Approximate values from a learned model for possibly hypothetical materials:

Crystal, Theory, Remark, Rigid work of separation [J m⁻²]
Ta3Y/a-Al2O3 interface, ML-r2SCAN, a learned potential made the glass, 3.16
crystalline W3Ti/a-HfO2 interface, ML-r2SCAN, a learned potential made the glass, 3.39
"SnTa/a-Al2O3 interface, with 2 interfacial O atoms per nm²", ML-r2SCAN, a learned potential made the glass, 1.18
"crystalline MoAlC2/a-Al2O3 interface, with 2 interfacial O atoms per nm²", ML-r2SCAN, a learned potential made the glass, 2.44
Y3Re/a-SiO2 interface, ML-r2SCAN, a learned potential made the glass, 2.96
largely disordered Ag3Ru/a-Al2O3 interface, ML-r2SCAN, a learned potential made the glass, 0.93
Os3Pt on amorphous Al2O3 with 4.5 O/nm² between them, ML-r2SCAN, a learned potential made the glass, 1.65
largely disordered RuZr/a-Al2O3 interface, ML-r2SCAN, a learned potential made the glass, 3.84
"Y3Al/a-ZrO2 interface, with 2 interfacial O atoms per nm²", ML-r2SCAN, a learned potential made the glass, 4.56
Ru3Sr on amorphous ZrO2, ML-r2SCAN, a learned potential made the glass, 2.42
crystalline TaZr/a-Al2O3 interface, ML-r2SCAN, a learned potential made the glass, 3.73
Ru3Ni on amorphous ZrO2, ML-r2SCAN, a learned potential made the glass, 2.05
Sn3Al on amorphous HfO2 with 2 O/nm² between them, ML-r2SCAN, a learned potential made the glass, 2.17
"crystalline WZrN2/a-ZrO2 interface, with 7 interfacial O atoms per nm²", ML-r2SCAN, a learned potential made the glass, 4.32
Ni3Ga on amorphous SiO2, ML-r2SCAN, a learned potential made the glass, 0.44
"Y3N/a-Al2O3 interface, with 7 interfacial O atoms per nm²", ML-r2SCAN, a learned potential made the glass, 3.19
HfZr/a-SiO2 interface, ML-r2SCAN, a learned potential made the glass, 3.23
crystalline NbOsN2 on amorphous HfO2, ML-r2SCAN, a learned potential made the glass, 1.91
"crystalline Rh3Ag/a-HfO2 interface, with 2 interfacial O atoms per nm²", ML-r2SCAN, a learned potential made the glass, 1.70
crystalline MoTa/a-Al2O3 interface, ML-r2SCAN, a learned potential made the glass, 2.73
crystalline SbWN2/a-Al2O3 interface, ML-r2SCAN, a learned potential made the glass, 0.98
crystalline CuV/a-ZrO2 interface, ML-r2SCAN, a learned potential made the glass, 3.17
Y3Ga on amorphous SiO2, ML-r2SCAN, a learned potential made the glass, 3.21
Ti3Rh on amorphous HfSiO4, ML-r2SCAN, a learned potential made the glass, 2.82
"crystalline Hf3Al/a-HfO2 interface, with 7 interfacial O atoms per nm²", ML-r2SCAN, a learned potential made the glass, 3.13
largely disordered AlMg/a-HfO2 interface, ML-r2SCAN, a learned potential made the glass, 2.24
crystalline NbVC2/a-HfSiO4 interface, ML-r2SCAN, a learned potential made the glass, 0.90
crystalline Zr3WN4 on amorphous SiO2, ML-r2SCAN, a learned potential made the glass, 0.76
TaZr/a-SiO2 interface, ML-r2SCAN, a learned potential made the glass, 2.91
crystalline Ta3YN4 on amorphous HfO2, ML-r2SCAN, a learned potential made the glass, 1.83
"crystalline TaTc/a-ZrO2 interface, with 4.5 interfacial O atoms per nm²", ML-r2SCAN, a learned potential made the glass, 3.28
"crystalline MgNb/a-ZrO2 interface, with 2 interfacial O atoms per nm²", ML-r2SCAN, a learned potential made the glass, 3.36